Values estimated by a neural network for real and hypothetical materials

* RhSc2Si2 (#1): ML-r2SCAN meta-GGA shear modulus 72 GPa
* Ga5Nd3O14Si (#143), absolute temperature 300 K: ML-r2SCAN meta-GGA isotopically pure lattice thermal conductivity 1.0 W/(m K)
* a-Ge0.7Zn0.3O1.24N0.31 on top of 4H-SiC: ML-r²SCAN with hybrid band edges (remark: a learned potential made the glass; this method failed a lab check) electron barrier -0.6 eV
* Nb3Pt16Zr (#83): ML-r²SCAN+rVV10 energy of formation -0.7 eV/atom
* orthorhombic RbO(011)/SnSe(100) [Pnma]: ML-r²SCAN+rVV10 with HSE06 band edges valence offset (film less substrate) 0.3 eV
* non-crystalline 46Y2O3–40.9WO3–13.1TiO2 (mol%): ML-r²SCAN+rVV10 (remark: a learned potential made the glass) Young's modulus 90 GPa
* La2O3 (lanthana) (#167), O vacancy hopping, ion charge: -2, path: the easiest: ML-r²SCAN+U on a learned potential's paths migration barrier 0.7 eV
* Mg2O8SrW3 (#71): ML-PBE0 static permittivity 16
* (001)-oriented Ba3Ca4Ga2P12Pt6 surface (#99): ML-r2SCAN meta-GGA work function 2.9 eV
* In5LiTe8 (#5): ML-r²SCAN+rVV10 hole mass 0.7 m_e
* non-crystalline Ge0.76Sr0.24O1.438N0.215: an ML model of a learned potential density 3.9 g/cm³
* Co2La4TaW2 (#119): ML-r2SCAN meta-GGA shear modulus 21 GPa
* non-crystalline Hf0.93Sc0.07O1.218N0.498: ML-r2SCAN meta-GGA (remark: a learned potential made the glass) static dielectric constant 23
* non-crystalline 64.4HfO2–13Sc2O3–22.6SrO (mol%): ML-r²SCAN with HSE06's shift (remark: a learned potential made the glass; this method failed a lab check) estimated Tauc gap 5.5 eV
* Im-3 IrAs3(100) on R-3m RbSmS2(0001): ML-r²SCAN+rVV10 (remark: this method failed a lab check) work of separation 0.4 J/m²
* NbB (niobium monoboride) (#166), (0001)-oriented surface: ML-r2SCAN meta-GGA surface energy 3.1 J/m2
* (11-1)-oriented CNb3Te3 surface (#11): an ML model of the study of adsorption in HSE06 (starting from r²SCAN's structures) adsorption energy of O by HSE06 0.3 eV
* non-crystalline 56.4SiO2–23.6ZrO2–17.4SrO–2.6Al2O3 (mol%): ML-r²SCAN with HSE06's shift (remark: a learned potential made the glass; this method failed a lab check) estimated Tauc gap 5.9 eV
* H12O5SSe16 (#2): ML-r²SCAN+rVV10 hole mass 4 m_e
* Be3MgTe4 (#26), interstitial Be (Be_i) diffusion, ion charge: 2, path: the easiest: ML-HSE06 on a learned potential's paths migration barrier 0.4 eV
* Ga(010) coating on CaZrO3(001) (orthorhombic perovskite structure): ML-r²SCAN+rVV10 (remark: this method failed a lab check) work of separation 1.1 J/m²
* O in Ag at 900 K: ML-r2SCAN meta-GGA free energy of segregation to grain boundaries -0.3 eV
* Pmc21 AlInN2(100) [wurtzite (11-20)] on P3221 GeO2(10-10): ML-r²SCAN+rVV10 with HSE06 band edges valence offset (film less substrate) 2.3 eV
* Ta (Im-3m), dilute Y solute: ML-r2SCAN meta-GGA heat of solution from its element 2.1 eV
* Zr5Ge3 on AlGaN2(0001): ML-r²SCAN with HSE06 band edges (remark: this method failed a lab check) electron barrier 0.9 eV
* In0.5Al0.3125Ga0.1875As/In0.6875Al0.3125As0.5625P0.4375 on InP(001): ML-HSE06 + spin-orbit coupling (remark: this method failed a lab check) electron barrier from the first layer into the second 0.1 eV
* CdCuMn (#156): ML-r2SCAN meta-GGA estimated band gap 0.0 eV
* Hg0.375Cd0.625Te/InSb on CdTe(110): ML-HSE06 + spin-orbit coupling (remark: this method failed a lab check) hole barrier from the first layer into the second -0.5 eV
* ZrTeSe4 homobilayer: ML-r²SCAN+rVV10 (remark: this method failed a lab check) work of separation 0.27 J/m²
* (110)-oriented AsSe2Sr3 surface (#23): ML-RPBE adsorption energy of S by RPBE -0.9 eV
* BiScTe3 (Pnma), neutral Te vacancy, Te-rich: ML-r²SCAN+rVV10 defect formation energy 1.8 eV
* orthorhombic ZrGe2(001) deposited on sulvanite-type Cu3TaTe4(100), coincidence cell 2: ML-r²SCAN+rVV10 with HSE06 band edges (remark: this method failed a lab check) electron barrier 0.7 eV